Values estimated by a neural network (not simulated directly):

crystal	symmetry	method	birefringence in the long-wavelength limit
AsO2 (arsenic dioxide)	Pbca	ML-r2SCAN+U shifted to the HSE06 gap	0.078
CoMnBr4	I41/amd	ML-r2SCAN+U+rVV10 shifted to the HSE06 gap	0.038
VGe2O4	C2/c	ML-r2SCAN+U shifted to the HSE06 gap	0.218
Cu2Ga5V2SmO16	P-3m1	ML-r2SCAN shifted to the HSE06 gap	0.060
CuScLa2Te5	Pnma	ML-r2SCAN shifted to the HSE06 gap	0.089
Ce2Cs2S5	Cmce	ML-r2SCAN+rVV10 shifted to the HSE06 gap	0.40
CuLa2B4O10	P21/c	ML-r2SCAN shifted to the HSE06 gap	0.044
K4I3F	Immm	ML-r2SCAN+rVV10 shifted to the HSE06 gap	0.0130